Estimated by a model fitted to DFT

Hf0.5Zr0.5O2 in hafnia's polar orthorhombic form, with Hf and Zr in alternate (001) planes, Be_Zr-Ti_Hf complex; ML-estimated HSE06; binding energy (attraction positive) for Be_Zr(-2) + Ti_Hf(-1) → Be_Zr–Ti_Hf(-3): -0.11 eV
monoclinic Ga2O3, P_Ga-Ti_Ga pair; surrogate HSE06; energy lowering upon pairing, P_Ga(+1) + Ti_Ga(0) → P_Ga–Ti_Ga(+1): 0.32 eV
polar orthorhombic HfO2, C at an interstitial site paired with a single Cd atom replacing Hf at nearest-neighbour distance; surrogate HSE06; binding energy (positive if they attract) (Fermi level at the host's own trapped hole's level): 0.74 eV
4H-SiC [P63mc], nearest-neighbour pair of the Se_C substitutional defect and substitutional B on the Si site; ML-estimated HSE06; energy lowering upon pairing, B_Si(-1) + Se_C(0) → B_Si–Se_C(-1): 1.28 eV
bixbyite In2O3, S on O's site next to a vacancy of In; estimated HSE06; pair binding energy for a Fermi level at the conduction band's bottom: 2.1 eV
bulk 2H-WSe2, Hf on W's site next to interstitial F; ML-HSE06; binding energy (positive if they attract) (Hf_W(-2) + F_i(-1) → Hf_W–F_i(-3)): -0.52 eV
cubic Y2O3, substitutional P on the O sublattice beside F on the O site; surrogate HSE06; pair binding energy for a Fermi level at the conduction band's bottom: 0.2 eV
zinc-blende BAs, nearest-neighbour pair of a single Be interstitial and Li on the B sublattice; surrogate HSE06; binding energy (positive if they attract) (Li_B(-2) + Be_i(0) → Li_B–Be_i(-2)): 0.17 eV
zinc-blende GaAs [F-43m], Te on As's site next to interstitial Cr; ML-predicted HSE06; E_B (neutral): 0.17 eV
diamond cubic Si, C on Si's site next to interstitial Mn; ML-predicted HSE06; fixed-charge binding energy (q = +2): -0.09 eV
bulk 2H-WS2, Zr occupying one W site paired with the Be-on-W substitution at nearest-neighbour distance; ML-HSE06; defect-pair binding energy for Be_W(0) + Zr_W(-1) → Be_W–Zr_W(-1): 1.01 eV
rutile GeO2 [P42/mnm], vacant O site paired with the W_Ge substitutional defect at nearest-neighbour distance; ML-predicted HSE06; binding energy (positive if they attract) (W_Ge(+1) + v_O(0) → W_Ge–v_O(+1)): 1.19 eV
α-quartz SiO2, C_O-Y_Si pair; estimated HSE06; binding energy (positive if they attract) (C_O(+2) + Y_Si(+1) → C_O–Y_Si(+3)): 5.22 eV
wurtzite ZnO, Ga replacing an O atom next to Mg in place of one Zn atom; ML-HSE06; binding energy with the Fermi level at the valence band's top: 0.04 eV
zinc-blende ZnTe, extra, interstitial Be atom beside substitutional N on the Te sublattice; estimated HSE06; binding energy (positive if they attract) (between neutral defects): 2.21 eV
zinc-blende CdTe [F-43m], complex of substitutional gallium on the tellurium sublattice and iodine in place of one tellurium atom; estimated HSE06; equilibrium binding energy at mid-gap: 0.49 eV
rhombohedral LaAlO3, nearest-neighbour pair of As on the Al sublattice and the B-on-La substitution; estimated HSE06; stabilization energy of the pair in As_Al(+2) + B_La(0) → As_Al–B_La(+2): 0.69 eV
theta-Al2O3, La on Al's site next to interstitial Na; estimated HSE06; binding energy (positive if they attract) (between neutral defects): 0.33 eV
In0.5Ga0.5As, with In and Ga in alternate (001) planes (the real alloy is mostly random), lutetium atom occupying a gallium site beside a barium atom occupying an indium site; ML-HSE06; binding energy of the 0 complex: 0.01 eV
wurtzite GaN, Mo on Ga's site next to interstitial Ga; ML-HSE06; binding energy (positive if they attract) (Mo_Ga(+1) + Ga_i(+2) → Mo_Ga–Ga_i(+3)): 0.93 eV
bulk hexagonal BN, Ga on B's site next to Zn on B's site; ML-HSE06; binding energy in the neutral charge state: 0.26 eV
bromellite (BeO), N_O-Nb_Be pair; estimated HSE06; binding energy (positive if they attract) (Fermi level at the conduction band's bottom): -1.28 eV
bulk 2H-MoS2, Li on Mo's site next to interstitial Cr; ML-estimated HSE06; binding energy in the neutral charge state: 3.95 eV
monoclinic ZrO2, Be_i interstitial beside boron substituting for zirconium; surrogate HSE06; binding energy (positive if they attract) (between neutral defects): 5.06 eV
HfSiO4 [I41/amd], nearest-neighbour configuration of Cl occupying one O site and a single C atom replacing O; ML-estimated HSE06; fixed-charge binding energy (q = -3): -0.01 eV
tetragonal rutile SnO2, Ca on the Sn site paired with a Zn atom occupying a Sn site; estimated HSE06; E_B (neutral): 1.55 eV
zinc-blende InP [F-43m], interstitial Fe next to substitutional Si on the In site; surrogate HSE06; binding energy (positive if they attract) (Fermi level at the conduction band's bottom): 0.11 eV
zinc-blende GaP, Ag_Ga-Cl_P complex; ML-HSE06; binding energy (positive if they attract) (between neutral defects): 4.03 eV
anatase TiO2, nearest-neighbor pair of Li at a Ti site and F at an O site; ML-estimated HSE06; binding energy (positive if they attract) (F_O(+1) + Li_Ti(+1) → F_O–Li_Ti(+2)): 0.35 eV
zinc-blende AlAs, Cr interstitial with a single Be interstitial as its nearest neighbour; ML-predicted HSE06; binding energy of the pair in charge state +2: 0.6 eV
germanium, complex of Mn in place of one Ge atom and Ti replacing a Ge atom; surrogate HSE06; energy released by the reaction Mn_Ge(0) + Ti_Ge(0) → Mn_Ge–Ti_Ge(0): 0.3 eV
zinc-blende SiGe [F-43m], complex of substitutional C on the Si site and S on the Ge sublattice at nearest-neighbour separation, an ordered alloy; ML-predicted HSE06; binding energy (positive if they attract) (C_Si(0) + S_Ge(+1) → C_Si–S_Ge(+1)): 0.56 eV